Crystal	Symmetry	Method	ε″ (interband, 3 eV)
Pd3Hf5O	#193	ML-DFT-r2SCAN	12
AuIrBa2N	#123	ML-r²SCAN+rVV10	6.7